ML estimates

compound, symmetry, functional, remark, result
Ga(010) on a LaOBr(001) (matlockite structure) substrate, -, ML-r2SCAN+rVV10, this method failed a lab check, work of separation 0.23 J m⁻²
(105) Na2CdSiS4 surface, I-4, ML-DFT-r2SCAN, -, ionisation energy 5.50 eV
amorphous Mg0.6Al0.4O1.2 on InSb, -, ML-r2SCAN with hybrid band edges, a learned potential made the glass; this method failed a lab check, CBO (insulator relative to the semiconductor) 3.08 eV
TiSn3O8, Immm, ML-DFT-HSE06, -, estimated band gap 3.81 eV